| Formula | Space group | Case | Method | Remark | Result |
|---|---|---|---|---|---|
| Co10Ge3O16 | R-3m | neutral missing O atom (V(O)), O-rich | ML-r²SCAN+U | - | energy of formation 4.1 eV |
| Fm-3m ScSb(100) grown on C2/m Sc2Si2O7(110) | - | - | ML-r²SCAN+rVV10 | this method failed a lab check | work of separation 0.7 J m-2 |
| strontium lead phosphide (Sr5PbP2) | I4/mcm | - | ML-r²SCAN+rVV10 | - | bulk modulus B0 35 GPa |
| Y3Cu2Au4 | C2/m | (132) surface | ML-r²SCAN | - | surface energy 1.1 J m-2 |
| La15In3Pt2O33 | P1 | at 300 K | ML-r²SCAN | - | lattice thermal conductivity κ_pure of isotopically pure material 2.5 W m-1 K-1 |
| lithium palladium antimonide (Li3Pd4Sb) | Im-3m | - | ML-r²SCAN+rVV10 | - | bulk modulus B0 107 GPa |
| TiMn3Fe2S8O3 | P1 | - | ML-r²SCAN+U | without LO-TO splitting | highest-frequency Γ mode without LO–TO splitting 637 1/cm |
| Ca2P2O7 | Pnma | - | ML-r²SCAN+rVV10 | - | shear modulus G 41 GPa |
| SnSbSe2F | C2/m | - | ML-HSE06+D3 | - | high-frequency relative permittivity 11 |
| Fm-3m Ag(100) on Ibam Ba2ZnAs2(010) | - | - | ML-r²SCAN+rVV10 with HSE06 band edges | this method failed a lab check | n-type Schottky barrier height 0.3 eV |
| LiLa7SiNi27Ge3 | Cmm2 | - | ML-r²SCAN | - | formation enthalpy -0.4 eV per atom |
| calcium nickel uranium oxide (Ca2NiUO6) | P2_1/c | (10-1)-oriented surface, from the bulk band edges | ML-r²SCAN+U | - | VBM depth below vacuum 6.0 eV |
| hafnium scandium tantalum nitride (Hf7Sc7TaN9) | Imm2 | - | ML-r²SCAN | - | shear modulus G 111 GPa |
| P-3m1 La2O3(0001) on Pmmn CrSBr(001) | - | - | ML-r²SCAN+rVV10 with HSE06 band edges | - | valence band offset Ev(La2O3) − Ev(CrSBr) 0.6 eV |
| gadolinium vanadium oxide (GdV2O4) | Fddd | (013)-oriented surface, from the bulk band edges | ML-r²SCAN+U | - | VBM depth below vacuum 3.7 eV |
| amorphous SiO2/HfO2 stack with a layer of thulium oxide | - | - | ML-r²SCAN | a learned potential made the glass; this method failed a lab check; the HfO2 is largely crystalline | ΔVth -0.24 V |
| bismuth yttrium sulfide (BiYS3) | P2_1/m | native Bi interstitial (Bi(i)) | ML-r²SCAN+rVV10 with HSE06 band edges | further charges may be stable | (+/0) defect level above the top of the valence band 2.0 eV |
| CrP4O11 | P2_1/c | - | ML-r²SCAN+U | - | hole effective mass mh* 26 mₑ |
| intermetallic Co2Ni2Cu | P-3m1 | - | ML-r²SCAN | - | ωp 6.7 eV |
| a-(Nb2O5)0.3(La2O3)0.2(Bi2O3)0.167(ZnO)0.333 | - | - | ML-r²SCAN | a learned potential made the glass | static dielectric constant 24 |
| ZrIr2 on Ge(001) | - | - | ML-r²SCAN with HSE06 band edges | this method failed a lab check | n-type Schottky barrier height 0.4 eV |
| HgGaSbTe | I212121 | - | ML-r²SCAN | - | bulk modulus B0 45 GPa |
| monolayer antimonene on CuZn(110) | - | - | ML-r²SCAN+rVV10 | - | unrelaxed separation energy per unit area 0.9 J m-2 |
| NaSbO3/PbGeO3 heterostructure, pseudomorphic on La0.5Bi0.5ScO3(001) | - | - | an ML model of a dielectric-dependent hybrid + SOC | this method failed a lab check | conduction band offset Ec(PbGeO3) − Ec(NaSbO3) -0.7 eV |